Estimates, from a fitted model

For each compound: ML-estimated fundamental gap [eV]; ML-estimated formation enthalpy [eV/atom]; ML-estimated compression modulus [GPa]
Ba2TmTaO6, 4.47 -3.53 157
EuMn4P3S12 (space group Im-3), 2.40 -0.89 40.6
HfCa<sub>4</sub>N<sub>4</sub> (space group P-1, No. 2), 2.06 -1.32 97
CsPd0.47Ge0.53Br3, 1.60 -1.25 17.0
NaPrTe<sub>4</sub>O<sub>10</sub>, 3.76 -1.71 41.5
AsBrO, 3.47 -0.94 15.7
Ag<sub>3</sub>BiS<sub>3</sub>, 1.57 -0.21 32.2
Hg<sub>3</sub>Sc<sub>2</sub>S<sub>2</sub>Br<sub>8</sub>, 2.84 -1.19 18.0
MgMo0.3W0.7O4, 3.65 -2.55 142
Sr<sub>0.8</sub>Ca<sub>0.2</sub>MgSn, 0.31 -0.57 40.7
Nb<sub>2</sub>CaLi<sub>2</sub>O<sub>7</sub>, 3.63 -2.92 111
P<sub>5</sub>C<sub>5</sub>Se<sub>3</sub>Cl, 2.45 0.34 11.8
Bi<sub>2</sub>Se<sub>2.09</sub>Te<sub>0.91</sub>, 0.23 -0.25 41.9
Dy<sub>21</sub>K<sub>6</sub>Se<sub>34</sub>Cl, 1.91 -2.05 43.5
InBiV<sub>2</sub>O<sub>8</sub>, 2.36 -2.05 95
Bi<sub>2.7</sub>As<sub>0.3</sub>GeAgS<sub>7</sub>, 1.40 -0.32 41.2
Mn<sub>3</sub>Sb<sub>4</sub>S<sub>9</sub>, 1.33 -0.57 32.0
Na<sub>0.9</sub>Mg<sub>0.1</sub>Ge<sub>1.9</sub>Ga<sub>0.1</sub>N<sub>3</sub> (space group Cmc2<sub>1</sub>, No. 36), 3.41 -0.42 140
TlSbSeO, 1.27 -0.74 27.4
Li<sub>2</sub>HC<sub>3</sub>N<sub>3</sub>O<sub>3</sub>, 5.40 -0.92 21.3
Ga<sub>8</sub>SbP<sub>7</sub>, 1.89 -0.46 82
La4S3O4, 2.79 -3.20 89
AlSmS3, 2.76 -1.87 84
TlK<sub>5</sub>O<sub>4</sub>, 2.22 -1.33 37.5